Compound; Space group; System; Theory; Remark; Result
β-(Al0.75Ga0.25)2O3/β-(Al0.375Ga0.625)2O3 heterojunction, (010) orientation, at the in-plane lattice constant of β-In0.25Ga1.75O3; -; -; an ML model of a dielectric-dependent hybrid+SOC; this method failed a lab check; ΔEc (β-Al0.75Ga1.25O3 relative to β-Al1.5Ga0.5O3) -0.67 eV
Pb(001)/Ca-terminated CaZrO3(010); -; -; ML-r²SCAN+rVV10 with HSE06 band edges; -; φBn 2.24 eV
MoSc2; Fd-3m; (111)-oriented surface; ML-r²SCAN+rVV10; -; WF 3.26 eV
amorphous Ge41Sn10S33Te16; -; -; ML-r²SCAN+rVV10; a learned potential made the glass; elastic modulus 32.7 GPa
V9Si4Ge2Pd3; Pmmm; -; ML-r²SCAN; -; rigidity modulus 89 GPa
interface between Hf5Si3 and AlGaN2(0001); -; -; ML-r²SCAN with HSE06 band edges; this method failed a lab check; φBn 0.71 eV
TiGeO3; P21/c; O-on-Ti antisite (O_Ti), at the defect's most favorable μ limit; ML-r²SCAN+rVV10 with HSE06 band edges; further charges may be stable; E_form (EF at midgap) 4.33 eV
ordered AlGaZn0.5Cd0.5Se4; P-1; Se-on-Cd antisite (Se_Cd); ML-r²SCAN with HSE06 band edges; further charges may be stable; donor level (+/0) above Ev 0.59 eV